Note: every value here is a machine-learned estimate of the named method's result; none was calculated or measured. Some random noise has been added.

In the case of a Ni_Ga-Sb_Ga pair in beta-Ga2O3, the binding energy (positive if they attract) (between neutral defects) from surrogate HSE06 is 0.63 eV.
Note that the surrogate r²SCAN film-substrate work of separation (including relaxation, with the impurity remaining on the surface where it is more stable) for the interface between Ag(001) and polar orthorhombic hafnia-type ZrO₂(100) containing 2/3 ML of carbon (remark: not checked against measurements) is about 0.17 J/m^2.
For reference, the surrogate HSE06 association energy (energy released on pairing, with all species neutral) for oxygen substituting for Se and an adsorbed oxygen atom side by side in single-layer WSe₂ is -0.27 eV.
The complex binding energy (energy cost of separating the pair) for neutral defects obtained with surrogate HSE06 for F on S's site next to Si on S's site in zinc-blende ZnS (F-43m) is 2.6 eV.
